These calculated values have been blurred a little, so none is exact

[approximate HSE06 hybrid DFT] hexagonal gallium nitride, Al replacing Ga paired with As replacing N (Al_Ga–As_N): pairing energy ((Al_Ga–As_N)•• formed from Al_Ga× + As_N• + h⁺, energy released on pairing) = -0.08 eV
[approximate r2SCAN meta-GGA] SiC [F-43m], Sn migration by the interstitial mechanism, 3C, charge +2 (remark: The final single points moved r2SCAN's barrier by +0.29 eV, so it depends on the k-points, or on which electronic state a run finds; In r2SCAN another form that isn't compact lies up to 0.3 eV below the one that the barrier counts from; At the lowest form or the saddle a carrier is only weakly bound, and spreads over much of the supercell; At the highest saddle the closed shell isn't the lowest electronic state): barrier to long-range migration in three dimensions = 3.42 eV
[approximate HSE06 hybrid DFT] monoclinic HfO2 [P21/c], Mg on Hf's site next to interstitial H: pairing energy ((Mg_Hf–Hᵢ)′ formed from Mg_Hf′′ + Hᵢ•, energy released on pairing) = 1.34 eV